ML-r2SCAN gives Ta5Cr2Mo3Ir10 in #129 an intraband plasma frequency of 4.23 eV. ML-r2SCAN predicts that one silicon and one plutonium atom with their lattice sites swapped in Pu2Si2O7 in #12 (charge: 0) has a defect formation energy E_form of a closely spaced antisite pair of 4.77 eV. ML-r2SCAN predicts that Na2MoO4 (sodium molybdate) in #70 has an ε_elec from r2SCAN of 2.66. ML-r2SCAN+rVV10 with HSE06 band edges predicts that hexagonal V2AlC(0001) on cubic AlP(110) (remark: this method failed a lab check) has an n-type Schottky barrier height of 0.47 eV. ML-r2SCAN gives a-S54As26Sb20 (remark: a learned potential made the glass) a DC dielectric constant of 14.2. ML-r2SCAN with HSE06 band edges predicts that ErPt3 on ZnO(0001) (remark: this method failed a lab check; 4f levels left out) has an n-type Schottky barrier height of -0.46 eV. ML-r2SCAN+rVV10 with HSE06 band edges predicts that lithium incorporated on the calcium sublattice in Ca6Bi2AsP in #14 (remark: further charges may be stable) has a (0/-) level relative to the valence band maximum of 0.18 eV. ML-r2SCAN predicts that Ta2WMo3 in #38 has an enthalpy of formation of -0.12 eV per atom. ML-r2SCAN+rVV10 gives In3W2Se7 in #174 an enthalpy of formation of -0.55 eV per atom. ML-GW (G0W0@HSE06) predicts that Rb4MgCdPb2 in #12 has a predicted bandgap of 0.65 eV. ML-HSE06 predicts that a BaMg2P2(10-10) slab in #164 (from the bulk band edges) has a valence band maximum below the vacuum level of 3.10 eV. ML-r2SCAN with HSE06's shift predicts that amorphous Ge22Ga5Ag73 (remark: a learned potential made the glass; this method failed a lab check) has a predicted Tauc bandgap Eg of 1.70 eV. ML-r2SCAN gives a-Si0.47Al0.38Ca0.15O1.17N0.33 (remark: a learned potential made the glass) a DC dielectric constant of 7.9. ML-r2SCAN with HSE06 band edges predicts that V on Sn's site in ScAuSn in F-43m (remark: further charges may be stable) has a (0/-) level relative to the valence band maximum of 0.12 eV. ML-r2SCAN gives YMg5Mn2 in Immm an intraband plasma frequency of 3.80 eV. ML-r2SCAN+rVV10 with HSE06 band edges gives TiAl(101) on MgGa2O4(001) (spinel structure) an n-type Schottky barrier height of 0.79 eV. ML-r2SCAN+rVV10 with HSE06 band edges predicts that the LaInO3(100)–CuAu(101) interface has an n-type Schottky barrier height of 1.82 eV. ML-r2SCAN gives a Sr2Pd3Sn(101) slab in #88 a work function Φ of 2.51 eV. ML-r2SCAN predicts that SnBiNpO6 in P1 has an electron effective mass of 13.1 m₀. ML-r2SCAN gives Mo at infinite dilution in Au (gold) in #225 a solution energy referenced to the solute's elemental chemical potential of 1.35 eV. ML-r2SCAN predicts that a CeMoB2(100) slab in #62 has a work function Φ of 3.00 eV. ML-r2SCAN gives Pd2CaIn in #99 a predicted bandgap of 0.00 eV. ML-r2SCAN+rVV10 predicts that a-Ge39Se36As20Sn5 (remark: a learned potential made the glass) has a volumetric mass density of 4.93 g/cm³. ML-r2SCAN gives Mg2Pd3Al5 in R-3m a rigidity modulus of 51 GPa.